a-Al-Na-O (cation ratio Al:Na = 83:17) was studied in ML-r2SCAN+rVV10 (remark: a learned potential made the glass), where its Young's modulus E equals 124 GPa. the orthorhombic MgGeAl (112) surface in Pnma, orthorhombic was studied in ML-DFT-r2SCAN, where its surface formation energy equals 0.64 J m-2. CuGaS2(110) with a CaZrO3(010) overlayer, fit 2 was studied in ML-r2SCAN+rVV10 with HSE06 band edges, where its valence band offset (CaZrO3 relative to CuGaS2) equals -2.38 eV. a Nb3Ir/AlGaN2(0001) Schottky contact was studied in ML-r2SCAN with HSE06 band edges (remark: this method failed a lab check), where its barrier height Φ_Bn equals 1.17 eV. Within ML-r2SCAN+rVV10, Sn2Bi2Sb2Au in R-3m is found to have a predicted band gap of 0.00 eV. the 1L WSi2N4/CuZn(110) interface was studied in ML-r2SCAN+rVV10, where its W_ad (unrelaxed) equals 0.36 J m-2. tetragonal SrAcCrO4 in I4mm, tetragonal was studied in ML-r2SCAN+U, where its modulus of rigidity equals 84 GPa. Within ML-DFT-PBEsol, Hf4C2TeS in P-6m2 is found to have a B_0 of 172 GPa.